an ML model of a dielectric-dependent hybrid with spin–orbit coupling predicts that the strontium stannate–SrTi₀.₅Sn₀.₅O₃ heterointerface, pseudomorphic on SrHfO₃(001) (remark: this method failed a lab check) has a valence band offset ΔEv (positive if lower in SrSn₀.₅Ti₀.₅O₃) of -0.39 eV.